Values estimated by a neural network for materials that may not exist.

When Al(110)/K2Se3(010) is calculated with ML-r2SCAN+rVV10 with HSE06 band edges (remark: this method failed a lab check), the EF − Ev at the interface is 1.22 eV.
When Mn3Ta2V3 [Immm] is calculated with ML-r2SCAN, the D(EF) is 0.583 per eV per atom.
We ran ML-r2SCAN on Ca6In18Si2SnB3 [P3m1] and found that its cell volume per atom is 24.8 A^3/atom.
When KSnAs [P63mc] is calculated with ML-r2SCAN shifted to the HSE06 gap + SOC, the n(0) is 3.12.